Rough figures, taken from calculations and perturbed at random

approximate r2SCAN run on AlN (aluminium nitride), migration of the B(Al)–V(Al) pair, q = -3 finished: migration barrier (within the (0 0 1) plane) = 2.19 eV
approximate HSE06 run on Ga2O3 (gallia) (C2/m), diffusion of interstitial chlorine, β-phase, q = -1 finished: migration barrier (along [0 1 0]) = 0.26 eV
approximate r2SCAN run on Si (elemental silicon), diffusion of interstitial zirconium, q = 0, unpaired electrons: 2 (remark: At the lowest form or the saddle a carrier is only weakly bound, and spreads over much of the supercell) finished: migration barrier (in all three dimensions) = 2.43 eV
approximate r2SCAN run on ZrSiO4 (I41/amd), C migration by the interstitial mechanism, zircon-type, charge -2 finished: migration barrier (along [1 0 0]) = 1.44 eV
approximate HSE06 run on GaAs (gallium(III) arsenide), migration of the N(As)–V(As) pair, q = -1 (remark: The lowest form's or the saddle's largest moves, in the smaller cell and then in HSE06, add up to over 0.8 Å, so HSE06's value is less sure) finished: migration barrier (in all three dimensions) = 2.25 eV
approximate r2SCAN run on TiO2 (P42/mnm), Ag migration by the interstitial mechanism, rutile, charge +2, unpaired electrons: 1 (remark: The test that the top is a first-order saddle didn't settle) finished: migration barrier (along [0 0 1]) = 0.67 eV
approximate r2SCAN run on LaAlO3 (lanthanum aluminum oxide) (R-3c), diffusion of interstitial potassium, rhombohedral, q = +1 finished: migration barrier (in all three dimensions) = 1.25 eV
approximate HSE06 run on Al2O3 (aluminium oxide) (R-3c), diffusion of interstitial tungsten, corundum, q = +2, unpaired electrons: 2 (remark: 1 of the search's elastic bands or relaxations gave no result, which could hide a lower path) finished: migration barrier (along [0 0 1]) = 4.39 eV
approximate r2SCAN run on C (carbon) (Fd-3m), diffusion of interstitial tin, diamond-cubic, q = +2 (remark: r2SCAN's barrier changed by -0.55 eV from the smaller supercell to the larger, so it may not be converged in the cell's size; In r2SCAN a form with the displaced host atom further from the guest, or the host further rearranged, lies up to 0.5 eV below the lowest compact form) finished: migration barrier (in all three dimensions) = 4.02 eV
approximate HSE06 run on BN (boron nitride) (P63/mmc), diffusion of interstitial iron, hexagonal, q = 0, unpaired electrons: 2 finished: migration barrier (within the (0 0 1) plane) = 0.72 eV
approximate r2SCAN run on CaF2 (calcium difluoride) (Fm-3m), diffusion of interstitial cobalt, fluorite-type, q = +1, unpaired electrons: 2 finished: migration barrier (in all three dimensions) = 1.64 eV
approximate HSE06 run on ZnS (zinc(II) sulfide) (F-43m), diffusion of interstitial oxygen, zinc-blende, q = -2 finished: migration barrier (in all three dimensions) = 2.08 eV
approximate r2SCAN run on GeO2 (germanium oxide) (P3121), diffusion of interstitial sodium, α-quartz, q = +1 (remark: 1 of the search's elastic bands or relaxations gave no result, which could hide a lower path) finished: migration barrier (along [0 0 1]) = 0.01 eV
approximate r2SCAN run on Y2O3 (Ia-3), Co migration by the interstitial mechanism, bixbyite, charge +1, unpaired electrons: 2 finished: migration barrier (in all three dimensions) = 1.11 eV
approximate r2SCAN run on ZnSe (zinc(II) selenide), diffusion of interstitial iron, q = +1, unpaired electrons: 3 (remark: The search reached its limit of time before it had tried every likely hop, so a lower path is likelier than usual) finished: migration barrier (in all three dimensions) = 0.67 eV
approximate HSE06 run on BAs (boron monoarsenide) (F-43m), diffusion of interstitial cobalt, zinc-blende, q = +1, unpaired electrons: 2 finished: migration barrier (in all three dimensions) = 1.6 eV
approximate r2SCAN run on Ti (P63/mmc), F migration by the interstitial mechanism, hcp finished: migration barrier (in all three dimensions) = 1.53 eV
approximate r2SCAN run on Cu (copper), diffusion of interstitial fluorine finished: migration barrier (in all three dimensions) = 0.26 eV
approximate HSE06 run on SiC (P63mc), N migration by the vacancy mechanism, 4H, on Si's site, paired with a vacancy of Si, charge +1 (remark: In r2SCAN a form with the empty site further from the guest, or the host further rearranged, lies up to 0.9 eV below the lowest compact form; In r2SCAN the search met a form with two or more host atoms on other elements' sites, 7.3 eV under the path's top; The program warned of excitonic_instability at the lowest form or on the highest hop, so an electronic state may not be the lowest; At the highest saddle the closed shell isn't the lowest electronic state) finished: migration barrier (within the (0 0 1) plane) = 7.79 eV
approximate r2SCAN run on Cu2O (dicopper oxide) (Pn-3m), diffusion of interstitial manganese, cuprite, q = +1, unpaired electrons: 4 (remark: In r2SCAN a form with the displaced host atom further from the guest, or the host further rearranged, lies up to 0.3 eV below the lowest compact form) finished: migration barrier (in all three dimensions) = 0.49 eV
approximate r2SCAN run on HfSiO4 (hafnium orthosilicate) (I41/amd), diffusion of interstitial iron, zircon-type, q = +3, unpaired electrons: 5 finished: migration barrier (along [0 0 1]) = 0.09 eV
approximate r2SCAN run on InP (indium(III) phosphide), migration of the N(P)–V(P) pair, q = +1 finished: migration barrier (in all three dimensions) = 2.22 eV
approximate HSE06 run on Sc2O3 (scandium(III) oxide) (Ia-3), diffusion of interstitial germanium, bixbyite, q = +4 finished: migration barrier (in all three dimensions) = 2.14 eV
approximate r2SCAN run on MoS2 (molybdenum(IV) sulfide) (P63/mmc), diffusion of interstitial bromine, bulk 2H, q = +1 (remark: The test that the top is a first-order saddle didn't settle) finished: migration barrier (within the (0 0 1) plane) = 0.54 eV
approximate r2SCAN run on CdTe (cadmium(II) telluride), diffusion of interstitial boron, q = +1 finished: migration barrier (in all three dimensions) = 0.68 eV
approximate r2SCAN run on YOF (R-3m), P migration by the interstitial mechanism, rhombohedral, charge +5 (remark: r2SCAN's barrier changed by -0.77 eV from the smaller supercell to the larger, so it may not be converged in the cell's size; In r2SCAN another form that isn't compact lies up to 0.1 eV below the one that the barrier counts from; In r2SCAN the search met a form with two or more host atoms on other elements' sites, 4.0 eV under the path's top; The r2SCAN search in 96 sites also met a path whose top is at only about 1.8 eV; The lowest form's or the saddle's largest moves, in the smaller cell and then in HSE06, add up to over 0.8 Å, so HSE06's value is less sure) finished: migration barrier (within the (0 0 1) plane) = 2.16 eV
approximate HSE06 run on GaP (gallium(III) phosphide), diffusion of interstitial hafnium, q = 0, unpaired electrons: 2 finished: migration barrier (in all three dimensions) = 1.38 eV
approximate r2SCAN run on MgO (magnesia), diffusion of interstitial tin, q = +4 finished: migration barrier (in all three dimensions) = 3.56 eV
approximate HSE06 run on ordered Hf0.5Zr0.5O2 (Pc), diffusion of interstitial hydrogen, ordered ferroelectric, q = -1 finished: migration barrier (along [0 0 1]) = 1.04 eV
approximate HSE06 run on HfO2 (Pca21), Fe migration by the interstitial mechanism, polar orthorhombic, charge +3, unpaired electrons: 1 (remark: If the spin changes on the way, to 5 unpaired electrons, the barrier in r2SCAN could be as low as 2.20 eV; If the spin changes on the way, to 5 unpaired electrons, the barrier in HSE06 could be as low as 2.04 eV; If the spin changes on the way, to 3 unpaired electrons, the barrier in r2SCAN in the smaller cell could be as low as 2.30 eV) finished: migration barrier (along [0 0 1]) = 3.07 eV
approximate r2SCAN run on AlAs (aluminium arsenide), diffusion of interstitial vanadium, q = 0, unpaired electrons: 5 finished: migration barrier (in all three dimensions) = 1.36 eV
approximate r2SCAN run on SiO2 (P3221), Ar migration by the interstitial mechanism, α-quartz, charge 0 finished: migration barrier (along [0 0 1]) = 0.32 eV